Within ML-r2SCAN and r2SCAN+rVV10, GeSnS3 in P21/c is found to have a static dielectric constant κ of 24.9.